Surrogate-model predictions

## MgIn₂GeN₄ [I4̄2m]
ML-r2SCAN results
electron effective mass: 0.152 m₀